Estimates for ideal, clean interfaces

{"formula": "Pm-3m Ti3AlN(110) on I4/m Nb5Se4(110)", "xc": "estimated r2SCAN+rVV10", "work of separation (WoS) [J/m2]": 2.58}
{"formula": "TmAu (111) [Pm3̄m]/MoB₂ (101̄4) [R3̄m]", "xc": "estimated r2SCAN+rVV10", "work of separation (WoS) [J/m2]": 2.8}
{"formula": "K₃Sb (0001) [P6₃/mmc]/LaAlO₃ (101̄1) [R3̄c]", "xc": "estimated r2SCAN+rVV10", "work of separation (WoS) [J/m2]": 0.81}
{"formula": "Fm-3m MgS(100) on Fd-3m MgAl2O4(100)", "xc": "estimated r2SCAN+rVV10", "work of separation (WoS) [J/m2]": 1.3}
{"formula": "Fm-3m TiC(100) on P6/mmm LaGa2(10-12)", "xc": "estimated r2SCAN+rVV10", "work of separation (WoS) [J/m2]": 2.09}
{"formula": "film of Al (001) on MoO₂ (010)", "xc": "estimated r2SCAN+rVV10", "remark": "this method has passed no lab check, and failed one on pairs that react", "interfacial cleavage energy [J/m2]": 2.64}
{"formula": "P-3m1 Ta2C(01-11) on Pm-3m NdHg(111)", "xc": "estimated r2SCAN+rVV10", "work of separation (WoS) [J/m2]": 2.43}
{"formula": "TiAl(101) on LaInO3(100) (orthorhombic perovskite structure)", "xc": "estimated r2SCAN+rVV10", "remark": "this method failed a lab check: a work of adhesion's change between two substrates", "interfacial cleavage energy [J/m2]": 2.73}
{"formula": "LaPd₃ (110) [Pm3̄m]/PtS (101) [P4₂/mmc]", "xc": "estimated r2SCAN+rVV10", "remark": "this method failed a lab check: work of separation", "work of separation (WoS) [J/m2]": 2.36}
{"formula": "HoTl (110) [Pm3̄m]/Mo₃B₂ (110) [P4/mbm]", "xc": "estimated r2SCAN+rVV10", "work of separation (WoS) [J/m2]": 3.52}
{"formula": "SrSe (100) [Fm3̄m]/LiF (100) [Fm3̄m]", "xc": "estimated r2SCAN+rVV10", "work of separation (WoS) [J/m2]": 0.34}
{"formula": "LuPd (110) [Pm3̄m]/AgAlO₂ (101̄0) [P6₃/mmc]", "xc": "estimated r2SCAN+rVV10", "remark": "this method failed a lab check: work of separation", "work of separation (WoS) [J/m2]": 2.02}
{"formula": "Mg (0001) [P6₃/mmc]/ZnO (0001)B [P6₃mc]", "xc": "estimated r2SCAN+rVV10", "remark": "this method failed a lab check: work of separation", "work of separation (WoS) [J/m2]": 2.32}
{"formula": "La₂BiO₂ (103) [I4/mmm]/Ta₂Si (101) [I4/mcm]", "xc": "estimated r2SCAN+rVV10", "work of separation (WoS) [J/m2]": 1.91}
{"formula": "PtTe₂ (0001) [P3̄m1]/Zr₂Ni (211) [I4/mcm]", "xc": "estimated r2SCAN+rVV10", "work of separation (WoS) [J/m2]": 2.22}
{"formula": "ZnCr₂O₄ (100) [Fd3̄m]/SiSe₂ (010) [Ibam]", "xc": "estimated r2SCAN+rVV10", "work of separation (WoS) [J/m2]": 0.73}
{"formula": "Pnma Nb2C(100) on Fm-3m LaTe(100)", "xc": "estimated r2SCAN+rVV10", "work of separation (WoS) [J/m2]": 1.88}
{"formula": "Pa-3 CuS2(100) on Pm-3n Nb3Au(100)", "xc": "estimated r2SCAN+rVV10", "work of separation (WoS) [J/m2]": 3.85}
{"formula": "CaCN₂ (011̄2) [R3̄m]/SrZnF₄ (001) [I4₁/a]", "xc": "estimated r2SCAN+rVV10", "work of separation (WoS) [J/m2]": 0.83}
{"formula": "B₆As (0001) [R3̄m]/WSe₂ (0001) [P6₃/mmc]", "xc": "estimated r2SCAN+rVV10", "work of separation (WoS) [J/m2]": 0.55}
{"formula": "SnS (100) [Pnma]/MgO (100) [Fm3̄m]", "xc": "estimated r2SCAN+rVV10", "work of separation (WoS) [J/m2]": 0.38}
{"formula": "Ba₄Sb₂O (001) [I4/mmm]/Sr₄As₂O (001) [I4/mmm]", "xc": "estimated r2SCAN+rVV10", "work of separation (WoS) [J/m2]": 0.59}
{"formula": "LaRu₂ (110) [Fd3̄m]/Zr₃Si (110) [P4₂/n]", "xc": "estimated r2SCAN+rVV10", "work of separation (WoS) [J/m2]": 4.34}
{"formula": "Co₂B (101) [I4/mcm]/TaAs₂ (201̄) [C2/m]", "xc": "estimated r2SCAN+rVV10", "work of separation (WoS) [J/m2]": 2.78}
{"formula": "CsF (100) [Fm3̄m]/AgSbF₆ (100) [Ia3̄]", "xc": "estimated r2SCAN+rVV10", "work of separation (WoS) [J/m2]": 0.65}
{"formula": "Ta₂C (0001) [P3̄m1]/RbO (011) [Immm]", "xc": "estimated r2SCAN+rVV10", "remark": "this method failed a lab check: work of separation", "work of separation (WoS) [J/m2]": 0.47}
{"formula": "Ta₂C (101̄0) [P3̄m1]/LiOH (001) [P4/nmm]", "xc": "estimated r2SCAN+rVV10", "remark": "this method failed a lab check: work of separation", "work of separation (WoS) [J/m2]": 1.33}
{"formula": "W₅Si₃ (100) [I4/mcm]/Zr₂InN (101̄0) [P6₃/mmc]", "xc": "estimated r2SCAN+rVV10", "work of separation (WoS) [J/m2]": 1.79}
{"formula": "RhSi (110) [P2₁3]/Pd (111) [Fm3̄m]", "xc": "estimated r2SCAN+rVV10", "work of separation (WoS) [J/m2]": 3.87}
{"formula": "Ba₃SiO₅ (110) [I4/mcm]/AlN (112̄0) [P6₃mc]", "xc": "estimated r2SCAN+rVV10", "work of separation (WoS) [J/m2]": 2.09}
{"formula": "Cs₂SnCl₆ (111) [Fm3̄m]/Cu₃AsS₄ (010) [Pmn2₁]", "xc": "estimated r2SCAN+rVV10", "work of separation (WoS) [J/m2]": 0.26}
{"formula": "GaAs (100) [F4̄3m]/Ba₂OTe (001) [P4/nmm]", "xc": "estimated r2SCAN+rVV10", "work of separation (WoS) [J/m2]": 0.51}